- Ni2Mo(CN)8 [I4/mcm], at 300 K: ML-r2SCAN phonon thermal conductivity of the isotopically pure crystal 2.69 W/mK
- CaRhO3 [Cmcm], Ca and Rh on each other's sites, charge: 0: ML-r2SCAN site-exchange energy for two neighboring atoms 3.77 eV